Machine-learning estimates, not calculations

HfO2 in Pca21, Y on Hf's site next to interstitial Be by ML-hybrid DFT (HSE06) (remark: shallow levels aren't counted) -> transition level above valence band (+2/+1) 0.31 eV